Machine-learning estimates for materials that may not exist (not simulated directly)

ML-DFT (r2SCAN) predicts that rhombohedral Ca3GaPd8 (R-3m) has a magnetic moment of 0.000 μ_B/atom.